Machine-learning estimates for known or invented materials

ML-HSE06 with spin–orbit coupling predicts that In<sub>0.5</sub>Ga<sub>0.5</sub>Sb/Al<sub>0.0625</sub>Ga<sub>0.9375</sub>As<sub>0.4375</sub>Sb<sub>0.5625</sub>, coherently strained to (001)-oriented InP (remark: this method failed a lab check) has an electron barrier from the first layer into the second of -0.04 eV.
an ML model of a dielectric-dependent hybrid with spin–orbit coupling gives K<sub>0.5</sub>Ag<sub>0.5</sub>NbO<sub>3</sub>/Sr<sub>0.5</sub>Pb<sub>0.5</sub>HfO<sub>3</sub>, coherently strained to (001)-oriented SrTiO<sub>3</sub> (remark: this method failed a lab check) an electron barrier from the first layer into the second of 1.79 eV.